Estimated by a model fitted to DFT

formula & symmetry & case & method & remark & result \\
\hline
4H-SiC & - & 1NN complex of interstitial C with substitutional Ti on the C site & ML-estimated HSE06 & shallow levels aren't counted & +2/+1 thermodynamic level (from VBM) 1.33 eV \\
HfZrO4 & Pc & K on Hf's site next to interstitial O, an ordered alloy & ML-estimated HSE06 & shallow levels aren't counted & position of the +2/+1 level above the VBM 0.64 eV \\
A-type La2O3 & - & C on La's site next to Lu on La's site & ML-estimated HSE06 & - & binding energy with pair and constituents neutral 0.36 eV \\
wurtzite AlN & - & As on N's site next to Ga on Al's site & surrogate HSE06 & - & charge-conserving binding energy for As_N(+1) + Ga_Al(0) → As_N–Ga_Al(+1) 0.19 eV \\
α-quartz SiO2 & - & interstitial Li next to interstitial Li & ML-predicted HSE06 & - & binding energy (positive if they attract) (Li_i(+1) + Li_i(+1) → Li_i–Li_i(+2)) -1.17 eV \\
wurtzite ZnO & P63mc & Ag on Zn's site next to Ba on Zn's site & ML-predicted HSE06 & shallow levels aren't counted & 0/-1 level, VBM-referenced 1.21 eV \\
Al2O3 & C2/m & Mn hopping via vacancies, θ-phase, on Al's site, paired with a vacancy of Al, charge -3 & ML-predicted r2SCAN & - & migration enthalpy 2.57 eV \\
hafnon, HfSiO4 & - & B_Hf-Hf_Si pair & surrogate HSE06 & shallow levels aren't counted & transition level above valence band (+1/0) 0.93 eV \\
rutile TiO2 & - & C on Ti's site next to Ge on Ti's site & surrogate HSE06 & - & binding energy of the complex formed via C_Ti(-2) + Ge_Ti(0) → C_Ti–Ge_Ti(-2) 0.08 eV \\
monoclinic Ga2O3 & - & Sc on the Ga site paired with a Cr interstitial & ML-estimated HSE06 & shallow levels aren't counted & energy of the +2/+1 transition above the valence band top 2.74 eV \\
CuAu-I ordered InGaAs2 & P-4m2 & one Mn atom in an interstitial position paired with Si substituting for In at nearest-neighbour distance, an ordered alloy & estimated HSE06 & - & fixed-charge binding energy (q = +2) -0.14 eV \\
HfO2 & P21/c & migration of interstitial As, monoclinic, charge +5 & estimated HSE06 & - & migration barrier 2.9 eV \\
monoclinic ZrO2 & P21/c & Cd_Zr-Y_Zr complex & surrogate HSE06 & - & defect-pair binding energy for Cd_Zr(0) + Y_Zr(-1) → Cd_Zr–Y_Zr(-1) 0.52 eV \\
silicon & - & nearest-neighbor pair of interstitial lithium and an As_Si substitution & ML-predicted HSE06 & - & neutral-state association energy 0.04 eV \\
diamond & - & interstitial Co atoms in charge state +3 & surrogate r2SCAN & - & diffusion barrier 1.97 eV \\
BN & F-43m & migration of interstitial Cu, zinc-blende, charge 0 & ML-estimated r2SCAN & - & migration energy 0.6 eV \\
GaSb & F-43m & interstitial W carrying total charge +2, zinc-blende & surrogate r2SCAN & - & migration enthalpy 1.2 eV \\
wurtzite GaN & - & copper atom occupying a gallium site next to a tin atom occupying a gallium site & ML-HSE06 & - & pair binding energy at total charge 0 0.53 eV \\
bixbyite In2O3 & - & Sn_In-C_i pair & ML-HSE06 & - & binding energy (positive if they attract) (Sn_In(+1) + C_i(+4) → Sn_In–C_i(+5)) -1.54 eV \\
rutile GeO2 & - & +2 state of the Se interstitial & surrogate r2SCAN & - & energy barrier for diffusion (excluding formation) 1.28 eV \\
zinc-blende GaP & - & Lu occupying one Ga site and Te substituting for P on neighbouring sites & ML-predicted HSE06 & - & binding energy (positive if they attract) (between neutral defects) -0.01 eV \\
zinc-blende ZnSe & F-43m & Mg replacing a Zn atom paired with interstitial Fe & ML-estimated HSE06 & - & neutral complex dissociation energy 0.13 eV \\
fcc Ir & - & P substituting Ir and migrating via a Ir vacancy & ML-estimated r2SCAN & - & migration barrier 1.67 eV \\
WSe2 & - & +1 state of Cr(i), bulk 2H & estimated r2SCAN & - & migration barrier 0.94 eV \\